Surrogate-model predictions

formula  symmetry  system  theory  result
ZnTe  F-43m  -2 state of the interstitial S atom, zinc-blende  ML-estimated r2SCAN  migration barrier 1.32 eV
GeO2  -  Lu on Ge moving with a neighbouring V_Ge with charge -5, rutile  ML-estimated r2SCAN  migration barrier 2.68 eV
bixbyite Y2O3  -  diffusing N interstitials [-1]  ML-estimated r2SCAN  diffusion barrier 1.45 eV
GaP  F-43m  migration of interstitial arsenic, zinc-blende, charge -1  ML-predicted r2SCAN  migration barrier 0.81 eV
C  Fd-3m  bismuth migration by the vacancy mechanism, diamond-cubic, on C's site, paired with a vacancy of C, charge +1  ML-estimated HSE06  migration barrier 11.38 eV
BeO  P63mc  C migration by the vacancy mechanism, wurtzite, on O's site, paired with a vacancy of O, charge 0  ML-predicted HSE06  rate-limiting migration barrier 3.23 eV
Y3Al5O12  Ia-3d  Sn migration by the interstitial mechanism, garnet, charge +2  estimated HSE06  energy barrier for diffusion (excluding formation) 0.94 eV
AlAs  F-43m  Se on the As site paired with a As vacancy carrying total charge -2, zinc-blende  ML-r2SCAN  energy barrier for diffusion (excluding formation) 2.94 eV